{"formula": "BeSi34B2C36", "sg": "Cm", "xc": "ML-r2SCAN", "33 component of the elastic stiffness tensor in Voigt notation [GPa]": 523}
{"formula": "Mg4Zr4Zn12Ni3Pd", "sg": "R3m", "xc": "ML-r2SCAN", "imaginary part of the dielectric constant due to interband transitions at 2 eV": 21.6}